The following values are all machine-learning estimates of the named functional's results, rather than calculations or measurements. Some random noise has been added.

In this work, the trapping energy (energy released when the neutral cluster binds one more neutral interstitial) for the complex formed when one Hf atom in an interstitial position joins the vacancy-centred Ga4V cluster in silicon at the ML-estimated HSE06 level is about 1.9 eV.
For a system consisting of a complex of Ag at a site normally held by Si and one In atom in place of a host Si atom at nearest-neighbour separation in Si, the ML-estimated HSE06 neutral-pair binding energy (positive when the pair is more stable than its separate neutral parts) is about 1.1 eV.
The ML-estimated HSE06 result for the interstitial-to-cluster binding energy of the defect in Ge made by adding an interstitial Cr atom to the dopant-decorated vacancy In4V (remark: all defects neutral) is about 1.84 eV.
ML-estimated HSE06 binding energy (energy released when two neutral defects form a neutral pair) for germanium with the Mn_Ge substitutional defect sitting right next to substitutional In on the Ge site: about 0.0 eV.
The ML-estimated HSE06 value of the trap binding energy (last interstitial only, all species neutral, positive if trapped) for the Cu_i defect attached to a vacancy with four P on neighbouring lattice sites in Si (Fd-3m) is 3.47 eV.
